Approximate values from a learned model for materials that may not exist (not calculations)

formula & symmetry & theory & electronic part of the relative permittivity (ε_el) \\
\hline
ruthenium monosilicide & P213 & ML-r2SCAN0 & 20.8 \\